tetragonal Sn (100)/CrB-type NiB (010), fit 4; ML-r2SCAN+rVV10 (remark: this method failed a lab check); work of interfacial separation: 1.73 J/m2
orthorhombic Y$_3$Ge$_5$ (010)/tetragonal BaTiO$_3$ (110); ML-r2SCAN+rVV10 (remark: this method failed a lab check); work of interfacial separation: 1.61 J/m2
fcc Ac (111)/hexagonal MoSe$_2$ (0001); ML-r2SCAN+rVV10 (remark: this method failed a lab check); work of interfacial separation: 1.18 J/m2
monoclinic CuAl (001)/orthorhombic SrBi$_2$Ta$_2$O$_9$ (100); ML-r2SCAN+rVV10 (remark: this method failed a lab check); work of interfacial separation: 2.31 J/m2